At the ML-r²SCAN+rVV10 level, the (001) surface of GeS [P41212] shows an ionization potential of 5.1 eV.
According to ML-r²SCAN with HSE06 band edges, the Y_Ba defect in rhombohedral Nb₄SnBa₆O₁₈ [R3̄m] (under the most favorable growth conditions for the defect) (remark: further charges may be stable) has a formation energy with Fermi level in mid gap of 0.3 eV.
According to ML-r2SCAN meta-GGA, amorphous Mo66B18Al16 (remark: a learned potential made the glass) has a density of 8.2 g/cm³.
According to ML-r2SCAN meta-GGA, hexagonal BiRh₂Te [P6̄m2] has a shear modulus of 44 GPa.